Estimated by a model fitted to DFT

Q: What does ML-predicted r²SCAN+rVV10 give for Cr (111) [Im-3m] on top of Nb3Al2C (100) [P4132]?
A: The work of separation is 4 J/m2.